Approximate values from a learned model for known or invented materials (not first-principles results).

- Pt8Ag in Immm: ML-r²SCAN D(E_F) 1.38 per eV per atom
- Rb2GeP2 in Ibam: ML-r²SCAN r²SCAN energy gap without spin-orbit interaction 1.44 eV
- Ba2GaNbO6 in Cm: ML-r²SCAN shifted to the HSE06 gap RI (long-wavelength limit) 2.10
- Ge(TeO3)2 in P21/c, substitutional Al on the Ge site, in the growth environment that most promotes this defect: ML-r²SCAN with HSE06 band edges (remark: further charges may be stable) defect formation energy at the valence band maximum (q = -1) 2.83 eV
- DySn8GePd6Rh3 in P63mc: ML-r²SCAN imaginary relative permittivity (2nk) at 633 nm 22.3
- La4Ta3Cu4Si4S in Pm: ML-r²SCAN elastic constant C13 69 GPa
- C5H15BrO7P2 in P-1: ML-r²SCAN+rVV10 shifted to the HSE06 gap direct absorption onset at α = 10 μm⁻¹ 7.67 eV
- Y2CoRuSi2 in P-4m2: ML-r²SCAN CIELAB lightness L* 72.8
- ScCo2BC in Cmcm: ML-r²SCAN lowest plasmon energy 16.1 eV
- Heusler Co2FeGa(100) on orthorhombic NiSi(111): ML-r²SCAN+rVV10 contact potential difference Φ(film) − Φ(substrate) -0.36 eV
- Sr2YSiSe5 in Cmc21: ML-r²SCAN+rVV10 best-axis ρλ 34.6 ×10⁻¹⁶ Ω m²
- Co2AlSi in Fm-3m: ML-r²SCAN transport spin polarisation 74 %
- Sr3Yb6Si4Ge2N12 in C2/c: ML-r²SCAN imaginary dielectric function ε_2 (interband only) at 0.5 eV 11.0
- B15H22O2 in P21: ML-HSE06 predicted lowest direct bandgap 5.35 eV
- Hf5MgCu4 in P4/mmm: ML-r²SCAN lowest plasmon energy 14.8 eV
- PaPt2Cu in I4/mmm: ML-r²SCAN absorption cross section per unit volume of a small sphere in water from 400 to 700 nm 9.8 μm²/μm³
- HgSiI2 in R3m: ML-r²SCAN+rVV10 effective mass of holes in the a–b plane 0.68 m_0
- orthorhombic Cu3Sn(001) on tetragonal NbPd3(001): ML-r²SCAN+rVV10 shortest film–substrate distance 2.57 Å
- LiGd4CuO8 in Cmmm: ML-r²SCAN DOS effective mass m_d* of the conduction band 2.40 m_0
- Cd2Sc2Se4S in P-3m1: ML-r²SCAN+rVV10 shifted to the HSE06 gap ordinary refractive index at 589 nm 3.06
- Ca4SiTi3O12 in I4mm: ML-r²SCAN linear pressure coefficient of E_g 8 meV/GPa
- Rb3NpO4 in Fmmm: ML-HSE06 index of refraction (n) 1.76
- LiSi12 in R-3m: ML-r²SCAN mass density 2.12 g/cc
- C22H24N6O12Zn2 in P-1: ML-r²SCAN+rVV10 S-wave velocity V_S 2.26 km s⁻¹